compound; space group; method; shear modulus [GPa]
rhombohedral TiCa3Bi12; R-3; ML-r2SCAN+rVV10; 12.4
monoclinic TaAl8Zn3; C2/m; ML-r2SCAN meta-GGA; 52
monoclinic Ba2Y2Ge2O9; P2_1/c; ML-r2SCAN meta-GGA; 45.0
tetragonal Y6BiIr2Se3; I4cm; ML-r2SCAN+rVV10; 38.9
Hf2Dy2Cu2SnAl; P-4m2; ML-r2SCAN meta-GGA; 43.1
CuZn3Cr8S16; R3m; ML-r2SCAN meta-GGA; 40.3
orthorhombic Sc3Dy4; Pmmm; ML-r2SCAN meta-GGA; 29.7
cubic CoMn5S8; F-43m; ML-r2SCAN meta-GGA; 25.3